{"formula": "monolayer ZrS3 on Pt3Sn(111)", "xc": "ML-r²SCAN+rVV10", "unrelaxed work of separation [J/m²]": 0.86}
{"formula": "Al(100)/monolayer α-In₂Se₃ (tetrahedral In down) contact", "xc": "ML-r²SCAN+rVV10", "unrelaxed work of separation [J/m²]": 0.29}
{"formula": "monolayer arsenene on Re(0001)", "xc": "ML-r²SCAN+rVV10", "unrelaxed work of separation [J/m²]": 1.74}
{"formula": "monolayer GaS on Tl(10-10)", "xc": "ML-r²SCAN+rVV10", "unrelaxed work of separation [J/m²]": 0.29}
{"formula": "monolayer ZrNCl on Zn(10-10)", "xc": "ML-r²SCAN+rVV10", "unrelaxed work of separation [J/m²]": 0.29}
{"formula": "monolayer ZrNCl on PtTe", "xc": "ML-r²SCAN+rVV10", "unrelaxed work of separation [J/m²]": 0.23}
{"formula": "monolayer MoSi2N4 on Ni(111)", "xc": "ML-r²SCAN+rVV10", "unrelaxed work of separation [J/m²]": 0.52}
{"formula": "Pd(100)/monolayer MoS₂ contact", "xc": "ML-r²SCAN+rVV10", "unrelaxed work of separation [J/m²]": 1.66}